Surrogate-model predictions

Formula & Functional & Work of interfacial separation [J/m2] \\
\hline
InF$_{3}$ (10$\bar{1}$4) with a SrCaSi (001) overlayer & surrogate r2SCAN+rVV10 & 2.93 \\